Values estimated by a neural network (not first-principles results)

We ran ML-r2SCAN on Zr5CoSiNi2Pd (C2, monoclinic) and found that its cohesive energy is 5.65 eV/atom. We ran ML-r2SCAN on Pb2InAlSe5 (Cmc21, orthorhombic) and found that its cohesive energy is 3.45 eV/atom. When Cr2PbSe5 (P-6m2, hexagonal) is calculated with ML-r²SCAN+rVV10, the cohesive energy is 3.55 eV/atom. When BaSr3BiAs3Se12 (R-3, rhombohedral) is calculated with ML-r2SCAN, the cohesive energy is 3.49 eV/atom. When RuCu5Zn6 (Immm, orthorhombic) is calculated with ML-r2SCAN, the cohesive energy is 2.97 eV/atom. We ran ML-r2SCAN on YLa3Au4 (I4/mmm, tetragonal) and found that its cohesive energy is 4.60 eV/atom. When LaPt2 (Cmmm, orthorhombic) is calculated with ML-r2SCAN, the cohesive energy is 6.25 eV/atom. We ran ML-r2SCAN on Cs3NaBe2F8 (P-3m1, trigonal) and found that its cohesive energy is 4.55 eV/atom. When LaNiPdSn2 (P21/m, monoclinic) is calculated with ML-r2SCAN, the cohesive energy is 4.57 eV/atom. When AcMg4Tl2 (P42/mnm, tetragonal) is calculated with ML-r2SCAN, the cohesive energy is 2.31 eV/atom. We ran ML-r2SCAN on TiInOs2 (Fm-3m, cubic) and found that its cohesive energy is 5.97 eV/atom. When Sb6Ag2Bi (Immm) is calculated with ML-r2SCAN, the cohesive energy is 2.49 eV/atom.